Calculated results with some random noise added

Task: estimate the approximate HSE06 result for C on the O site next to Sr substituting for Hf in monoclinic HfO2.
Answer: complex binding energy for total charge +2 2.69 eV

Task: estimate the approximate HSE06 result for the Cl_C-N_C pair in 4H-SiC.
Answer: binding energy of the -1 complex 0.56 eV

Task: estimate the approximate HSE06 result for P occupying one Si site next to a single C atom replacing O in α-quartz SiO2 (remark: C_O–P_Si(-1) is lower with its parts further apart; C_O–P_Si(-3) has rearranged away from the named sites; the host may rearrange around C_O–P_Si(-3); C_O–P_Si(-3) may not be converged; at or just beyond a band edge in HSE06).
Answer: charge transition level (-1/-3) below the conduction band minimum -0.35 eV

Q: What does approximate HSE06 give for an interstitial Li atom in the first coordination shell of C at a site normally held by N in wurtzite GaN?
A: The binding energy in the neutral charge state is 3.14 eV.

Task: estimate the approximate HSE06 result for an extra Si atom between lattice sites next to Sb substituting for Si in silicon.
Answer: binding energy (positive if they attract) (Sb_Si(+1) + Si_i(-1) → Sb_Si–Si_i(0)) 0.43 eV

Task: estimate the approximate HSE06 result for Ge on Y's site next to Si on Y's site in cubic Y2O3 in Ia-3.
Answer: binding energy of the -2 complex 0.82 eV

Task: estimate the approximate HSE06 result for the first-neighbour pair formed by a vacant Al site and the H_i defect in alpha-Al2O3 (remark: v_Al can rearrange into a lower defect).
Answer: binding energy (positive if they attract) (v_Al(-3) + H_i(+1) → v_Al–H_i(-2)) 2.44 eV

Task: estimate the approximate HSE06 result for Hf on Al's site next to O on N's site in wurtzite AlN in P63mc.
Answer: binding energy of the -2 complex 1.54 eV

Q: What does approximate r2SCAN give for Li_i in the +1 charge state in TiO2 (rutile) (remark: The lowest form's or the saddle's largest moves, in the smaller cell and then in HSE06, add up to over 0.8 Å, so HSE06's value is less sure)?
A: The migration barrier (along [0 0 1]) is 0.68 eV.

Q: What does approximate HSE06 give for a complex of nitrogen replacing an oxygen atom and a vacancy on the oxygen site in monoclinic ZrO2 in P21/c (remark: the host may rearrange around N_O–v_O(+7); N_O–v_O(+7) may not be converged)?
A: The association energy for N_O(+5) + v_O(+2) → N_O–v_O(+7) is -0.79 eV.

Q: What does approximate HSE06 give for the Ga interstitial paired with S occupying one O site at nearest-neighbour distance in monoclinic Ga2O3?
A: The neutral-state association energy is 0.47 eV.

Task: estimate the approximate HSE06 result for a vacant Zn site directly beside Hf occupying one In site in crystalline InGaZnO4, with Ga and Zn ordered in rows (remark: the host may rearrange around Hf_In–v_Zn(+2); a lower state of Hf_In–v_Zn(+2) may be missing; the host may rearrange around Hf_In–v_Zn(+1)).
Answer: E_C − ε(+2/+1) 2.68 eV

Q: What does approximate HSE06 give for P occupying one In site as a nearest neighbour of one P atom in place of a host In atom in zinc-blende InP?
A: The binding energy for all-neutral constituents is 0.97 eV.

Task: estimate the approximate HSE06 result for Cr atom at an interstitial site [+2] in rhombohedral LaAlO3 (unpaired electrons: 4).
Answer: kinetic barrier to long-range diffusion (in all three dimensions) 1.65 eV

Task: estimate the approximate HSE06 result for a complex of P on the S site and a Se atom occupying a S site in bulk 2H-MoS2 (remark: P_S–Se_S(-1) has its parts in two layers).
Answer: neutral binding energy 0.79 eV

Task: estimate the approximate HSE06 result for Zn_La–V_La pair in charge state -4 in hexagonal La2O3 (remark: The guest and the vacancy have formal charges of one sign, so they may repel, and be kept together only by the definition).
Answer: diffusion barrier (within the (0 0 1) plane) 0.71 eV

Q: What does approximate HSE06 give for F on O's site next to interstitial H in rutile GeO2 in P42/mnm (remark: at or just beyond a band edge in HSE06)?
A: The thermodynamic charge transition level (+2/0) from the valence band is 4.18 eV.

Q: What does approximate HSE06 give for interstitial Cl in the -1 charge state in Sc2O3 in Ia-3 (bixbyite) (remark: In r2SCAN a form with the displaced host atom further from the guest, or the host further rearranged, lies up to 0.6 eV below the lowest compact form)?
A: The energy barrier for diffusion (excluding formation) (in all three dimensions) is 2.41 eV.

Q: What does approximate HSE06 give for As on C's site next to N on C's site in diamond?
A: The binding energy (positive if they attract) (As_C(+1) + N_C(+1) → As_C–N_C(+2)) is -0.52 eV.

Q: What does approximate HSE06 give for the 1NN complex of a single Si vacancy with substitutional P on the Si site in β-Si3N4 (remark: the host may rearrange around P_Si–v_Si(-1); P_Si–v_Si can rearrange into a lower defect; v_Si can rearrange into a lower defect)?
A: The energy gain upon P_Si(+1) + v_Si(-2) → P_Si–v_Si(-1) is 1.87 eV.

Task: estimate the approximate r2SCAN result for interstitial Li diffusion in WSe2 in P63/mmc (bulk 2H, charge +1).
Answer: migration energy (within the (0 0 1) plane) 0.51 eV